ML estimates for real and hypothetical materials

ML-r2SCAN run on La3Pd7B2 (space group R-3m) finished: daylight through a 10 nm film = 26.5 %
ML-r2SCAN run on Y2Ag4Zn3In (space group P-4m2) finished: daylight through a 10 nm film = 47.6 %
ML-r2SCAN run on Y3Nb2Sn (space group P4/mmm) finished: daylight through a 10 nm film = 24.7 %
ML-r2SCAN run on Pd5Cu4Si (space group P4/mmm) finished: daylight through a 10 nm film = 28.1 %
ML-r2SCAN run on Hf2PSi (space group P63/mmc) finished: daylight through a 10 nm film = 26.7 %
ML-r2SCAN run on Nb3Zn22Co3Si15Ir18 (space group I4mm) finished: daylight through a 10 nm film = 24.4 %
ML-r2SCAN run on La3Ni2RhGe3 (space group P-62m) finished: daylight through a 10 nm film = 21.7 %
ML-r2SCAN run on SrCoGa2Si (space group Imm2) finished: daylight through a 10 nm film = 23.3 %
ML-r2SCAN run on Y2Ni5Ga2Bi (space group P4/mbm) finished: daylight through a 10 nm film = 29.8 %
ML-r2SCAN run on Ti4SnC2Sb (space group P-6m2) finished: daylight through a 10 nm film = 29.6 %
ML-r2SCAN run on Ho8GeP3Se4 (space group R-3m) finished: daylight through a 10 nm film = 59.8 %
ML-r2SCAN+rVV10 run on CuMn2GeSe4 (space group I-42m) finished: daylight through a 10 nm film = 55.2 %
ML-r2SCAN+rVV10 run on Zr4Sn5Se (space group C2/m) finished: daylight through a 10 nm film = 21.4 %
ML-r2SCAN run on LiPt3O4 (space group Pm-3n) finished: daylight through a 10 nm film = 49.8 %
ML-r2SCAN run on Y5ZrCu6 (space group P-1) finished: daylight through a 10 nm film = 40.5 %
ML-r2SCAN run on Ta4Mn2V6Sn3Pd6 (space group Imm2) finished: daylight through a 10 nm film = 17.7 %